Bi2MgSe4 (space group R-3m), Sn replacing Bi, Δμ at the growth limit of lowest defect ΔH_f
functional: ML-r²SCAN+rVV10 with HSE06 band edges
remark: further charges may be stable
formation energy with Fermi level in mid gap: 0.20 eV

N7Ta12 (space group P2/c)
functional: ML-r²SCAN
shear modulus: 158 GPa

K5H3F2 (space group C2/m)
functional: ML-r²SCAN
mean electron effective mass: 0.86 m_e

LaS/BP(001) Schottky junction
functional: ML-r²SCAN with HSE06 band edges
remark: this method failed a lab check
electron barrier: 1.26 eV

Au(001) on CaF2(111) (fluorite structure)
functional: ML-r²SCAN+rVV10 with HSE06 band edges
electron barrier: 4.62 eV

cubic Sc3InN(100) on tetragonal TiAl3(101)
functional: ML-r²SCAN+rVV10
remark: this method failed a lab check
work of separation: 2.76 J/m²

Y10GaCo3Ru3 (space group Pnma), (102) surface
functional: ML-GGA-PBEsol
work function: 3.13 eV

MoRh3 (space group P63/mmc), (20-21)-oriented surface
functional: ML-r²SCAN
surface energy: 2.73 J/m2